# Output of a DFT surrogate for materials that may not exist (not first-principles results)

We ran ML-r2SCAN+rVV10 on ISe6Cl2 in P-1 and found that its electron effective mass m* is 1.34 m_0.
We ran ML-r2SCAN on Gd9Al2InCo3S21 in P6_3 and found that its electron effective mass m* is 12.9 m_0.
We ran ML-r2SCAN+rVV10, without spin-orbit coupling, over all directions on Li3Sb4O12 in P-1 and found that its electron effective mass m* is 4.6 m_0.
When Li10LuS3F7 in I-4m2 is calculated with ML-r2SCAN, the electron effective mass m* is 0.81 m_0.
When ScCeI4 in C2/m is calculated with ML-r2SCAN+rVV10, the electron effective mass m* is 2.38 m_0.
When Cs2AsOF5 in I4mm is calculated with ML-r2SCAN, the electron effective mass m* is 0.78 m_0.
We ran ML-r2SCAN+rVV10 on TlAcSeS in R3m and found that its electron effective mass m* is 0.99 m_0.
When Si12H22CdF2N4Se2 in P-1 is calculated with ML-r2SCAN+rVV10, the electron effective mass m* is 1.72 m_0.
When Rb2TcI6 in Fm-3m is calculated with ML-r2SCAN+rVV10, the electron effective mass m* is 1.04 m_0.
When ScAl7N8 in P3m1 is calculated with ML-r2SCAN, the electron effective mass m* is 0.49 m_0.
When Fe6Co4Ge5O25 in Cmcm is calculated with ML-r2SCAN+U, the electron effective mass m* is 12.7 m_0.
When Sr6CaTaIrO11 in Fm-3m is calculated with ML-r2SCAN, the electron effective mass m* is 1.07 m_0.
When ZnBeSe2 in P3m1 is calculated with ML-r2SCAN, the electron effective mass m* is 0.212 m_0.
When Ga14H13NO4S in P2_1 is calculated with ML-r2SCAN+rVV10, the electron effective mass m* is 1.14 m_0.
When NaMoP2O7 in P2_1/c is calculated with ML-r2SCAN+U, the electron effective mass m* is 4.2 m_0.
When AgHfP2Se6 in C2 is calculated with ML-r2SCAN+rVV10, the electron effective mass m* is 1.23 m_0.
We ran ML-r2SCAN on NaLaP2S6 in P-31c and found that its electron effective mass m* is 3.8 m_0.
When Rb2LiTlF6 in C2/m is calculated with ML-r2SCAN, the electron effective mass m* is 0.94 m_0.
We ran ML-r2SCAN+U on Ba3Pu2TiCuO10 in P-1 and found that its electron effective mass m* is 7.9 m_0.
We ran ML-r2SCAN on YAc3(BO3)4 in P-1 and found that its electron effective mass m* is 0.75 m_0.
When KTa3O6(TiO3)2 in Pbcm is calculated with ML-r2SCAN, the electron effective mass m* is 1.75 m_0.
When TmCrTeO6 in P-31c is calculated with ML-r2SCAN+U, the electron effective mass m* is 0.95 m_0.
We ran ML-r2SCAN on K2YInS4 in P2/m and found that its electron effective mass m* is 0.46 m_0.
When KNaLaTaO5 in P4/nmm is calculated with ML-r2SCAN+rVV10, the electron effective mass m* is 0.85 m_0.